# Estimates from a network trained on simulations

[ML-r²SCAN] RbIO2F2 in Pca2_1, #29: static dielectric constant = 6.14
[ML-r2SCAN+rVV10] C8H9BrOS in P-1, #2, 300 K: isotopically pure lattice thermal conductivity = 1.45 W/(m K)